β-Al0.25In0.25Ga1.5O3/β-Al0.5Ga1.5O3 on β-Al1.5Ga0.5O3(−201)
functional: an ML model of a dielectric-dependent hybrid+SOC
remark: this method failed a lab check
ΔEv (first layer relative to the second layer): 0.22 eV

non-crystalline Se-Al-Ga (21 at.% Al and 3 at.% Ga, balance Se)
functional: ML-r2SCAN+rVV10
remark: a learned potential made the glass
Young's modulus of elasticity: 20.3 GPa

AlSnSe3 (space group R-3m)
functional: ML-r2SCAN and r2SCAN+rVV10
optical permittivity ε_opt: 8.4

CsSiP (space group C2221, #20)
functional: ML-r2SCAN
formation energy from the elements: -0.43 eV atom⁻¹

Zr2AgAu (space group Cmmm, #65)
functional: ML-r2SCAN
bare plasma frequency ωpl: 4.86 eV

Pt3Sn(111)–SnO2-terminated BaSnO3(001) interface
functional: ML-r2SCAN+rVV10 with HSE06 band edges
Schottky barrier to the conduction band: 0.58 eV

amorphous Ni25B22Ti53
functional: ML-r2SCAN+rVV10
remark: a learned potential made the glass
Young's modulus of elasticity: 143 GPa

Y6SbAs2P3 (space group C2/m, #12)
functional: ML-r2SCAN
bulk modulus: 82 GPa

non-crystalline niobium bismuth titanium oxide (Bi/(Nb+Bi+Ti) = 0.38, Ti/(Nb+Bi+Ti) = 0.07)
functional: ML-r2SCAN+rVV10
remark: a learned potential made the glass
formation energy: -2.44 eV atom⁻¹

La7LuFe8Ag4O26 (space group Pm-3m, #221)
functional: ML-HSE06
formation energy from the elements: -2.28 eV atom⁻¹

Mg4PdOs2 (space group R-3m, #166)
functional: ML-r2SCAN
bare plasma frequency ωpl: 3.78 eV

Fe4NCu5 (space group P4/m), (120) surface
functional: ML-r2SCAN
workfunction: 4.52 eV

Cs2Y4InGa12Ag (space group P-4m2, #115)
functional: ML-r2SCAN+rVV10, quasi-harmonic to first order
r2SCAN-calculated average linear thermal expansivity at T = 300 K: 16.1 ppm/°C

NiSi2(111) contact to single-layer InSe
functional: ML-r2SCAN+rVV10 with HSE06 band edges
remark: this method failed a lab check
Schottky barrier to the conduction band: 0.48 eV

Ta(110) contact to single-layer ZrSe2
functional: ML-r2SCAN+rVV10 with HSE06 band edges
remark: this method failed a lab check
Schottky barrier to the conduction band: 0.41 eV

InS (space group I4/mcm, #140), (110) slab
functional: ML-r2SCAN
surface energy: 0.24 J/m^2

La5W2O12 (space group C2/m, #12)
functional: ML-r2SCAN+U
bulk modulus: 144 GPa

Cs3AgMoWO8 (space group P212121, #19)
functional: ML-r2SCAN
remark: without LO-TO splitting
highest Γ-point phonon frequency: 962 1/cm

Hf5S8 (space group C2/m, #12)
functional: ML-r2SCAN
bulk modulus: 75 GPa

Ag3Ir4 (space group P-1)
functional: ML-r2SCAN
bare plasma frequency ωpl: 4.39 eV

monolayer α-In2Se3 (tetrahedral In down) on Ti2CCl2
functional: ML-r2SCAN+rVV10 with HSE06 band edges
remark: this method failed a lab check
Schottky barrier to the conduction band: 0.72 eV

amorphous In42Ge27Ga18Sn13 oxide
functional: ML-r2SCAN+rVV10
remark: a learned potential made the glass
Young's modulus of elasticity: 102 GPa

Te3CuAl4 (space group Pmmm, #47)
functional: ML-r2SCAN
bulk modulus: 53 GPa

C12H8FeN4S2 (space group C2/c, #15)
functional: ML-r2SCAN and r2SCAN+rVV10
total (electronic + ionic) dielectric constant: 4.56